Estimated by a model fitted to DFT

R-3m CuCrO2(01-12) on Fm-3m NaCl(100) | ML-r2SCAN+rVV10 | work of separation: 0.4 J/m²
P-3m1 Ta2C(10-10) on I4/mcm TiSb2(110) | ML-r2SCAN+rVV10 | work of separation: 3.4 J/m²
CuAl2(110) [I4/mcm] on top of PdCoO2(0001) [R-3m] | ML-r2SCAN+rVV10 | work of separation: 5.7 J/m²
CoSn2(100) [I4/mcm] on top of V(110) [Im-3m] | ML-r2SCAN+rVV10 | work of separation: 2.8 J/m²
Pnma TiB(001) on R3c BaB2O4(11-20) | ML-r2SCAN+rVV10 (remark: this method failed a lab check: work of separation) | work of separation: 1.6 J/m²
Pd2Si(0001) [P-62m] on top of Sc2C(10-10) [P-3m1] | ML-r2SCAN+rVV10 | work of separation: 3 J/m²
KErS2(10-14) [R-3m] on top of AlSb(110) [F-43m] | ML-r2SCAN+rVV10 | work of separation: 0.6 J/m²
NbIr3(111) [Pm-3m] on top of MoC(10-10) [P-6m2] | ML-r2SCAN+rVV10 | work of separation: 5.2 J/m²